ScThN2 (R-3m)
functional: ML-r2SCAN
plasma frequency: 4.8 eV

La2Zr3C4 (C2/m)
functional: ML-r2SCAN
plasma frequency: 2.7 eV

Hf2TiAu (P4/mmm)
functional: ML-r2SCAN
plasma frequency: 3.1 eV

Mn2Ni3In (P-3m1)
functional: ML-r2SCAN
plasma frequency: 5.7 eV

Ca3Mn4In14Ga8Pd10 (P4/mmm)
functional: ML-r2SCAN
plasma frequency: 3.7 eV

Y4Ta8Al6Te3C3 (R3m)
functional: ML-r2SCAN
plasma frequency: 1.9 eV

La8RhAl2 (Immm)
functional: ML-r2SCAN
plasma frequency: 2.5 eV

Sc5Mn3Zn3Si6Ge (I4_1/amd)
functional: ML-r2SCAN
plasma frequency: 1.7 eV

Ba3In8Sn2Rh4 (Amm2)
functional: ML-r2SCAN
plasma frequency: 3.0 eV

Hf3Pt4Cu (Pmmm)
functional: ML-r2SCAN
plasma frequency: 4.6 eV

CrPd7Cu4 (C2/m)
functional: ML-r2SCAN
plasma frequency: 3.2 eV

Mn3CrSe8 (R-3m)
functional: ML-r2SCAN+rVV10
plasma frequency: 2.2 eV